Estimated by a model fitted to DFT

CuPd(110)/tungsten monoboride (110) (α-MoB type) by ML-estimated r2SCAN+rVV10 (remark: this method has passed no lab check, and failed one on pairs that react) -> work of separation W$_{sep}$ 3.53 J/m^2
Fm-3m Cu(111) on Pnma Ni2Ge(101) by ML-estimated r2SCAN+rVV10 -> work of separation W$_{sep}$ 3.05 J/m^2
AgMg(110)/carbon(0001) (graphite structure) by ML-estimated r2SCAN+rVV10 (remark: this method failed its lab check) -> work of separation W$_{sep}$ 0.36 J/m^2
niobium(110)/C-terminated Ti$_3$AlC(001) (antiperovskite type) by ML-estimated r2SCAN+rVV10 (remark: this method has passed no lab check, and failed one on pairs that react) -> work of separation W$_{sep}$ 3.89 J/m^2
film of LaMg$_2$(100) (Fd-3m) on yttrium dihydride (110) (Fm-3m) by ML-estimated r2SCAN+rVV10 -> work of separation W$_{sep}$ 1.71 J/m^2
film of tin(100) (I4$_1$/amd) on germanium(110) (Fd-3m) by ML-estimated r2SCAN+rVV10 (remark: this method failed a lab check: work of separation) -> work of separation W$_{sep}$ 1.33 J/m^2
R-3m Bi2Te3(0001) on P-3m1 Nd2O3(0001) by ML-estimated r2SCAN+rVV10 -> work of separation W$_{sep}$ 0.29 J/m^2
film of magnesium fluoride (110) (P4$_2$/mnm) on germanium(100) (Fd-3m) by ML-estimated r2SCAN+rVV10 -> work of separation W$_{sep}$ 0.55 J/m^2
Cu3Au(111) on MoN(10−11) (δ-MoN structure) by ML-estimated r2SCAN+rVV10 (remark: this method has passed no lab check, and failed one on pairs that react) -> work of separation W$_{sep}$ 2.76 J/m^2
P4/mmm NbRu(110) on I4/mmm Ca4Bi2O(001) by ML-estimated r2SCAN+rVV10 (remark: this method failed a lab check: work of separation) -> work of separation W$_{sep}$ 1.57 J/m^2
film of polonium(100) (Pm-3m) on strontium oxide (100) (Fm-3m) by ML-estimated r2SCAN+rVV10 (remark: this method failed a lab check: work of separation) -> work of separation W$_{sep}$ 0.55 J/m^2
film of tungsten mononitride (0001) (P-6m2) on dicobalt silicide (001) (Pnma) by ML-estimated r2SCAN+rVV10 -> work of separation W$_{sep}$ 6.39 J/m^2
film of titanium(0001) (P6$_3$/mmc) on MgPd(110) (Pm-3m) by ML-estimated r2SCAN+rVV10 -> work of separation W$_{sep}$ 3.45 J/m^2
film of germanium(100) (Fd-3m) on sodium yttrium sulfide (0001) (R-3m) by ML-estimated r2SCAN+rVV10 -> work of separation W$_{sep}$ 0.41 J/m^2
Pm-3m VTc(111) on P63/mmc Ru(0001) by ML-estimated r2SCAN+rVV10 -> work of separation W$_{sep}$ 5.16 J/m^2
film of YZn(110) (Pm-3m) on lithium phosphate (100) (Pnma) by ML-estimated r2SCAN+rVV10 (remark: this method failed a lab check: work of separation) -> work of separation W$_{sep}$ 1.23 J/m^2
Pm-3m TiIr3(111) on P6422 TaSi2(0001) by ML-estimated r2SCAN+rVV10 -> work of separation W$_{sep}$ 5.58 J/m^2
film of molybdenum diboride (10-14) (R-3m) on CaZn$_2$P$_2$(10-11) (P-3m1) by ML-estimated r2SCAN+rVV10 (remark: this method failed a lab check: work of separation) -> work of separation W$_{sep}$ 1.49 J/m^2
film of ScPt(110) (Pm-3m) on NdCd(100) (Pm-3m) by ML-estimated r2SCAN+rVV10 -> work of separation W$_{sep}$ 2.3 J/m^2
Fm-3m TiC(100) on R32 Ni3Se2(10-11) by ML-estimated r2SCAN+rVV10 -> work of separation W$_{sep}$ 1.41 J/m^2
film of ditungsten boride (001) (I4/mcm) on aluminum(110) (Fm-3m) by ML-estimated r2SCAN+rVV10 -> work of separation W$_{sep}$ 3.94 J/m^2
film of copper(100) (Fm-3m) on potassium tetrafluoroaluminate (001) (P4/mbm) by ML-estimated r2SCAN+rVV10 (remark: this method failed a lab check: work of separation) -> work of separation W$_{sep}$ 0.18 J/m^2
lithium(110)/yttrium orthoaluminate (010) (orthorhombic perovskite type) by ML-estimated r2SCAN+rVV10 (remark: this method failed a lab check: a work of adhesion's change between two substrates) -> work of separation W$_{sep}$ 2.96 J/m^2
film of gold(110) (Fm-3m) on germanium telluride (111) (Fm-3m) by ML-estimated r2SCAN+rVV10 (remark: this method failed a lab check: work of separation) -> work of separation W$_{sep}$ 1.25 J/m^2